# Output of a DFT surrogate for real and hypothetical materials

According to ML-HSE, YCoB2O6 (R3) has an estimated E_g of 4.02 eV.
According to ML-HSE, La2Mg3Ge3O12 (I4_1/acd) has an estimated E_g of 5.11 eV.
At the ML-HSE level, Cu2ScBTe4 (I-4) shows an estimated E_g of 1.64 eV.
According to an ML model of an optimally tuned hybrid with spin-orbit coupling, NaYO2 (sodium yttrium oxide) (R-3m) has an estimated E_g of 7.19 eV.